Estimates for ideal, clean interfaces

estimated r2SCAN+rVV10 run on P63/m Ti3Se4(10-10) on P6/mmm VB2(10-12) finished: interfacial work of separation = 2.13 J/m²
estimated r2SCAN+rVV10 run on SrSn2As2 (0001)/Cu (111) interface finished: interfacial work of separation = 1.35 J/m²